Crystal & Method & Remark & Hole barrier from the first layer into the second [eV] \\
\hline
lanthanum lutetium oxide/barium germanate interface on SrSnO$_3$(001) & an ML model of a dielectric-dependent hybrid + spin-orbit coupling & this method failed a lab check & 0.32 \\
CaSnO3/NaSbO3 on LaScO3(001) & an ML model of a dielectric-dependent hybrid + spin-orbit coupling & this method failed a lab check & -0.20 \\
SrHf$_x$Ti$_{1-x}$O$_3$ (x = 0.5)/BiLuO$_3$ interface on BaSnO$_3$(001) & an ML model of a dielectric-dependent hybrid + spin-orbit coupling & this method failed a lab check & -1.04 \\
LaAl$_x$Y$_{1-x}$O$_3$ (x = 0.5)/SrHf$_x$Ti$_{1-x}$O$_3$ (x = 0.25) interface on LaScO$_3$(001) & an ML model of a dielectric-dependent hybrid + spin-orbit coupling & this method failed a lab check & -0.19 \\
YAlO3/Ca0.5Pb0.5SnO3 on SrTiO3(001) & an ML model of a dielectric-dependent hybrid + spin-orbit coupling & this method failed a lab check & -0.98 \\
β-(In$_x$Ga$_{1-x}$)$_2$O$_3$ (x = 0.125)/β-AlGaO$_3$ interface on β-Al$_{0.75}$Ga$_{1.25}$O$_3$(010) & an ML model of a dielectric-dependent hybrid + spin-orbit coupling & this method failed a lab check & 0.01 \\
LaScO3/K0.5Ag0.5Nb0.25Sb0.75O3 on KNbO3(001) & an ML model of a dielectric-dependent hybrid + spin-orbit coupling & this method failed a lab check & -0.12 \\
silver tantalate/CaSn$_x$Ge$_{1-x}$O$_3$ (x = 0.5) interface on K$_{0.5}$Ag$_{0.5}$NbO$_3$(001) & an ML model of a dielectric-dependent hybrid + spin-orbit coupling & this method failed a lab check & 1.04 \\
β-Al$_x$In$_{1-x}$GaO$_3$ (x = 0.75)/β-(Al$_x$Ga$_{1-x}$)$_2$O$_3$ (x = 0.625) interface on β-Ga$_2$O$_3$($\bar{2}$01) & an ML model of a dielectric-dependent hybrid + spin-orbit coupling & this method failed a lab check & 0.34 \\
lanthanum gallate/Ba$_x$Ca$_{1-x}$HfO$_3$ (x = 0.5) interface on SrTiO$_3$(001) & an ML model of a dielectric-dependent hybrid + spin-orbit coupling & this method failed a lab check & 0.34 \\
BaSnO3/CaHf0.5Sn0.5O3 on Ba0.5Pb0.5TiO3(001) & an ML model of a dielectric-dependent hybrid + spin-orbit coupling & this method failed a lab check & -0.04 \\
lead titanate/barium titanate interface on SrSnO$_3$(001) & an ML model of a dielectric-dependent hybrid + spin-orbit coupling & this method failed a lab check & 0.84 \\
strontium stannate/Ba$_x$Sr$_{1-x}$ZrO$_3$ (x = 0.5) interface on NdScO$_3$(001) & an ML model of a dielectric-dependent hybrid + spin-orbit coupling & this method failed a lab check & -0.20 \\
LaAl$_x$Ga$_{1-x}$O$_3$ (x = 0.75)/silver tantalate interface on BaSn$_{0.25}$Ge$_{0.75}$O$_3$(001) & an ML model of a dielectric-dependent hybrid + spin-orbit coupling & this method failed a lab check & -0.46 \\
La$_x$Bi$_{1-x}$LuO$_3$ (x = 0.5)/NaTa$_x$Nb$_{1-x}$O$_3$ (x = 0.25) interface on LaInO$_3$(001) & an ML model of a dielectric-dependent hybrid + spin-orbit coupling & this method failed a lab check & 0.55 \\
Ba0.5Sr0.5TiO3/K0.5Na0.5NbO3 on LaGa0.25Sc0.75O3(001) & an ML model of a dielectric-dependent hybrid + spin-orbit coupling & this method failed a lab check & 0.15 \\
barium stannate/CaZr$_x$Ge$_{1-x}$O$_3$ (x = 0.5) interface on SrHf$_{0.5}$Sn$_{0.5}$O$_3$(001) & an ML model of a dielectric-dependent hybrid + spin-orbit coupling & this method failed a lab check & -0.28 \\
β-Al$_x$In$_{1-x}$GaO$_3$ (x = 0.75)/β-Al$_{1.25}$In$_{0.25}$Ga$_{0.5}$O$_3$ interface on β-Al$_{1.5}$In$_{0.5}$O$_3$(001) & an ML model of a dielectric-dependent hybrid + spin-orbit coupling & this method failed a lab check & 0.20 \\
β-Al0.75Ga1.25O3/β-Al1.25Ga0.75O3 on β-Al0.5In0.25Ga1.25O3(001) & an ML model of a dielectric-dependent hybrid + spin-orbit coupling & this method failed a lab check & 0.15 \\
potassium tantalate/strontium hafnate interface on SrSnO$_3$(001) & an ML model of a dielectric-dependent hybrid + spin-orbit coupling & this method failed a lab check & 0.38 \\
lead hafnate/potassium tantalate interface on Sr$_{0.5}$Pb$_{0.5}$Zr$_{0.25}$Sn$_{0.75}$O$_3$(001) & an ML model of a dielectric-dependent hybrid + spin-orbit coupling & this method failed a lab check & 0.74 \\
strontium germanate/potassium tantalate interface on Ba$_{0.5}$Pb$_{0.5}$SnO$_3$(001) & an ML model of a dielectric-dependent hybrid + spin-orbit coupling & this method failed a lab check & 0.34 \\
sodium niobate/K$_x$Na$_{1-x}$TaO$_3$ (x = 0.5) interface on YInO$_3$(001) & an ML model of a dielectric-dependent hybrid + spin-orbit coupling & this method failed a lab check & 0.17 \\
β-Al0.25In0.5Ga1.25O3/β-Al1.5In0.5O3 on β-Al0.5Ga1.5O3(010) & an ML model of a dielectric-dependent hybrid + spin-orbit coupling & this method failed a lab check & 0.40 \\
sodium niobate/sodium tantalate interface on KNb$_{0.75}$Sb$_{0.25}$O$_3$(001) & an ML model of a dielectric-dependent hybrid + spin-orbit coupling & this method failed a lab check & 0.22 \\
β-(Al$_x$Ga$_{1-x}$)$_2$O$_3$ (x = 0.375)/β-Al$_{0.25}$In$_{0.5}$Ga$_{1.25}$O$_3$ interface on β-Ga$_2$O$_3$($\bar{2}$01) & an ML model of a dielectric-dependent hybrid + spin-orbit coupling & this method failed a lab check & -0.47 \\
β-Al0.5In0.5GaO3/β-Al0.25In0.25Ga1.5O3 on β-Al0.25In0.25Ga1.5O3(010) & an ML model of a dielectric-dependent hybrid + spin-orbit coupling & this method failed a lab check & 0.18 \\
β-Al$_x$In$_{1-x}$GaO$_3$ (x = 0.5)/β-Al$_{1.25}$In$_{0.5}$Ga$_{0.25}$O$_3$ interface on β-Al$_{0.75}$In$_{0.5}$Ga$_{0.75}$O$_3$(010) & an ML model of a dielectric-dependent hybrid + spin-orbit coupling & this method failed a lab check & 0.34 \\
β-AlGaO3/β-In0.25Ga1.75O3 on β-Al0.25Ga1.75O3(−201) & an ML model of a dielectric-dependent hybrid + spin-orbit coupling & this method failed a lab check & -0.33 \\
BaHf0.5Ti0.5O3/BaTiO3 on Ba0.5Pb0.5HfO3(001) & an ML model of a dielectric-dependent hybrid + spin-orbit coupling & this method failed a lab check & -0.37 \\
LaAl$_x$Sc$_{1-x}$O$_3$ (x = 0.5)/Ba$_x$Sr$_{1-x}$TiO$_3$ (x = 0.5) interface on BaHf$_{0.25}$Ti$_{0.75}$O$_3$(001) & an ML model of a dielectric-dependent hybrid + spin-orbit coupling & this method failed a lab check & -0.36 \\
La$_x$Y$_{1-x}$LuO$_3$ (x = 0.5)/Ba$_x$Pb$_{1-x}$ZrO$_3$ (x = 0.5) interface on BiInO$_3$(001) & an ML model of a dielectric-dependent hybrid + spin-orbit coupling & this method failed a lab check & -0.03 \\